La2MgSn2 (P4/mbm)
functional: ML-r2SCAN meta-GGA
K0: 56 GPa

C3H12Ga2N2Se7 (P21)
functional: ML-HSE06 hybrid DFT
predicted band gap Eg: 2.57 eV

monoclinic Hf7Co3(40-1) slab (#12)
functional: ML-r2SCAN meta-GGA
E_vac − EF: 3.75 eV

amorphous S83Y17 oxynitride with 30% N
functional: ML-r2SCAN meta-GGA
remark: a learned potential made the glass
predicted band gap including tail states: 3.15 eV